Surrogate-model predictions

Interstitial C atoms in charge state +2 in HfO2 (P21/c) (monoclinic) was studied in ML-predicted HSE06, where its energy barrier for diffusion (excluding formation) equals 1.43 eV.
P hopping via vacancies in Ir (Fm-3m) (fcc, on Ir's site, paired with a vacancy of Ir) was studied in ML-predicted r2SCAN, where its migration enthalpy equals 1.64 eV.
A nearest-neighbor pair of a vacant N site and Na in place of one Si atom in β-Si3N4 was studied in ML-predicted HSE06 (remark: shallow levels aren't counted), where its 0/-2 level relative to the VBM equals 1.91 eV.
Migration of interstitial N in GaP (F-43m) (zinc-blende, charge +1) was studied in ML-estimated r2SCAN, where its migration barrier equals 1.47 eV.
Pt on Si's site next to Si on C's site in 4H-SiC (P63mc) was studied in ML-HSE06 (remark: shallow levels aren't counted), where its E_C − ε(-2/-3) equals 0.01 eV.
Within ML-HSE06, the nearest-neighbour configuration of interstitial H and a vacancy left by a missing Si atom in α-quartz SiO2 (remark: shallow levels aren't counted) is found to have a transition level above valence band (-1/-2) of 4.89 eV.
Within estimated HSE06, Si on the Ti site beside Mg in place of one Ti atom in tetragonal SrTiO3 (I4/mcm) (remark: shallow levels aren't counted) is found to have a 0/-2 ionization level above the VBM of 0.83 eV.
Within estimated HSE06, Te on O's site next to a vacancy of O in monoclinic ZrO2 (remark: shallow levels aren't counted) is found to have a location of ε(+8/+6) above the valence band edge of 0.28 eV.
Within ML-estimated r2SCAN, Br_Ge bound to a nearest-neighbour Ge vacancy [0] in Ge (diamond-cubic) is found to have a hopping barrier for long-range diffusion of 1.25 eV.
Interstitial As diffusion in SnO2 (P42/mnm) (rutile, charge +1) was studied in ML-estimated HSE06, where its kinetic barrier to long-range diffusion equals 0.75 eV.
Within estimated HSE06, a single Cl atom replacing Te and one Y atom in place of a host Zn atom on neighbouring sites in sphalerite ZnTe (remark: shallow levels aren't counted) is found to have a transition level above valence band (+2/0) of 1.34 eV.
Within ML-HSE06, Na on Zn's site next to interstitial Ni in zinc-blende ZnSe (remark: shallow levels aren't counted) is found to have a transition level above valence band (+1/0) of 0.87 eV.
Within ML-HSE06, the Zn-on-Ge substitution and Zr substituting for Ge side by side in rutile GeO2 (P42/mnm) is found to have an energy lowering upon pairing, Zn_Ge(-2) + Zr_Ge(0) → Zn_Ge–Zr_Ge(-2) of 0.2 eV.
The 0 state of Mn atom at an interstitial site in Si2N2O (Cmc21) (orthorhombic) was studied in ML-r2SCAN, where its migration energy equals 0.43 eV.
Within surrogate HSE06, the +5 state of Ta_i in MoS2 (bulk 2H) is found to have an energy barrier for diffusion (excluding formation) of 1.69 eV.
Mn at an interstitial site as a nearest neighbour of one Cl atom in an interstitial position in diamond cubic Si was studied in surrogate HSE06, where its binding energy of the pair in charge state +2 equals 0.53 eV.
A complex of substitutional aluminum on the zirconium sublattice and an extra, interstitial cobalt atom in HfZrO4 (Pc) (an ordered alloy) was studied in surrogate HSE06 (remark: shallow levels aren't counted), where its thermodynamic +2/+1 level above the valence band equals 1.81 eV.
Within ML-HSE06, substitutional bromine on the tellurium sublattice paired with lanthanum substituting for cadmium in zinc-blende CdTe is found to have a binding energy for E_F pinned at the conduction band's bottom of 0.16 eV.
Interstitial H next to interstitial Na in zinc-blende GaAs was studied in ML-HSE06, where its binding energy (positive if they attract) (Fermi level at mid-gap) equals 0.27 eV.
Within surrogate HSE06, the nearest-neighbour pair of an interstitial Cr atom and Se occupying one O site in hexagonal La2O3 (remark: shallow levels aren't counted) is found to have a transition level for -1/-2 relative to the VBM of 5.07 eV.
The Cd_In-Te_P complex in cubic InP (F-43m) was studied in ML-predicted HSE06, where its binding energy with pair and constituents neutral equals 1.83 eV.
Zirconium migration by the interstitial mechanism in AlAs (F-43m) (zinc-blende, charge +2) was studied in estimated r2SCAN, where its migration barrier equals 1.8 eV.
Within ML-HSE06, a complex of substitutional Zn on the B sublattice and Zr in place of one B atom in cubic BN is found to have a binding energy of the complex formed via Zn_B(0) + Zr_B(+1) → Zn_B–Zr_B(+1) of 0.45 eV.
Within surrogate HSE06 hybrid DFT, P on Si's site next to interstitial vanadium (V, which isn't a vacancy) in zinc-blende SiGe (F-43m) (an ordered alloy) (remark: shallow levels aren't counted) is found to have a (+/0) CTL above the VBM of 0.82 eV.